Values estimated by a neural network for known or invented materials

With ML-r²SCAN+rVV10, we obtain for amorphous Ti61Al22La17 oxide (remark: a learned potential made the glass) a mean bond length of 2.057 Å.
Calculations on amorphous As42Se35W23 with ML-r²SCAN+rVV10 (remark: a learned potential made the glass) yield a mean bond length of 2.476 Å.
Calculations on amorphous Sn70Ta15Si15 oxide with ML-r²SCAN+rVV10 (remark: a learned potential made the glass) yield a mean bond length of 2.000 Å.
With ML-r²SCAN+rVV10, we obtain for a-C₃₉Si₄₈Ta₁₃ (mass density 2.682 g cm⁻³) (remark: a learned potential made the glass) a mean bond length of 2.015 Å.
Calculations on a-Si₃₄Ge₁₅Se₃₅S₁₆ with ML-r²SCAN+rVV10 (remark: a learned potential made the glass) yield a mean bond length of 2.325 Å.
With ML-r²SCAN+rVV10, we obtain for amorphous B50Bi37Cd8Al5 oxide (remark: a learned potential made the glass) a mean bond length of 1.966 Å.
With ML-r²SCAN+rVV10, we obtain for a-Mg₄₁Ge₂₅Te₃₄ (remark: a learned potential made the glass) a mean bond length of 2.688 Å.
Calculations on amorphous 44.6ZnO-41.1CaO-14.3Ta₂O₅ (mol%) with ML-r²SCAN+rVV10 (remark: a learned potential made the glass) yield a mean bond length of 2.153 Å.
With ML-r²SCAN+rVV10, we obtain for a-Sb₃₁Ge₄Te₄₉Se₁₆ (remark: a learned potential made the glass) a mean bond length of 2.809 Å.
Calculations on amorphous Nb86Sn14 oxide with ML-r²SCAN+rVV10 (remark: a learned potential made the glass) yield a mean bond length of 1.976 Å.
Calculations on Co₇₆B₁₆Fe₈ metallic glass with ML-r2SCAN (remark: a learned potential made the glass) yield a mean bond length of 2.433 Å.
With ML-r2SCAN, we obtain for a-Ni₄₈Si₃₁Zr₉B₁₂ (remark: a learned potential made the glass) a mean bond length of 2.502 Å.
Calculations on amorphous 65Ta₂O₅-29.1SiO₂-6Bi₂O₃ (mol%) with ML-r²SCAN+rVV10 (remark: a learned potential made the glass) yield a mean bond length of 1.930 Å.
Calculations on amorphous W57N16B15Sr12 oxide with ML-r²SCAN+rVV10 (remark: a learned potential made the glass) yield a mean bond length of 1.930 Å.
With ML-r²SCAN+rVV10, we obtain for amorphous C oxynitride with 50% N (remark: a learned potential made the glass) a mean bond length of 1.679 Å.
Calculations on amorphous 51.5Ta₂O₅-34.8ZrO₂-13.6SiO₂ (mol%) with ML-r²SCAN+rVV10 (remark: a learned potential made the glass) yield a mean bond length of 1.979 Å.
With ML-r²SCAN+rVV10, we obtain for amorphous 57.3B₂O₃-24.5P₂O₅-18.2BaO (mol%) (remark: a learned potential made the glass) a mean bond length of 1.715 Å.
With ML-r2SCAN, we obtain for amorphous Y60Zn28Ti12 (remark: a learned potential made the glass) a mean bond length of 3.277 Å.
Calculations on amorphous Si80Ti14Al6 oxide with ML-r²SCAN+rVV10 (remark: a learned potential made the glass) yield a mean bond length of 1.654 Å.
With ML-r²SCAN+rVV10, we obtain for a-P₂₀Ge₈Te₅₁S₂₁ (remark: a learned potential made the glass) a mean bond length of 2.494 Å.
With ML-r²SCAN+rVV10, we obtain for amorphous Mg38Ge34Si20Ca8 oxide (remark: a learned potential made the glass) a mean bond length of 1.918 Å.
With ML-r²SCAN+rVV10, we obtain for amorphous Mo75Ta25 oxide (remark: a learned potential made the glass) a mean bond length of 1.903 Å.
With ML-r²SCAN+rVV10, we obtain for amorphous 46SiO₂-30HfO₂-24SnO₂ (mol%) (remark: a learned potential made the glass) a mean bond length of 1.906 Å.
Calculations on amorphous 48.8ZnO-34.9SnO₂-16.3In₂O₃ (mol%) with ML-r²SCAN+rVV10 (remark: a learned potential made the glass) yield a mean bond length of 2.071 Å.